YMnCo3IrO9 (space group P1) by ML-r2SCAN -> bulk modulus 169 GPa
BaAc2H8 (space group Immm) by ML-HSE06 -> estimated band gap 2.54 eV
Co2Mn2Pr2SO9 (space group R3m) by ML-r²SCAN+U and HSE06 -> electronic permittivity 4.81
VGa4O6 (space group Cmcm), (130) surface by ML-RPBE -> adsorption energy of O by RPBE -0.18 eV
C32H34B2N4O4(110) surface (space group P-1) by ML-r²SCAN+rVV10 -> surface energy 0.11 J/m2
Cr6Sb8O25 (space group P-1) by ML-r²SCAN+U -> electron effective mass 2.13 m_e
single-layer tin monosulfide contacted by niobium disulfide by ML-r²SCAN+rVV10 with HSE06 band edges (remark: this method failed a lab check) -> electron barrier 1.88 eV
Sr5Pd2Au2 (space group Cmce), (130) surface by ML-r2SCAN -> surface energy 0.57 J/m2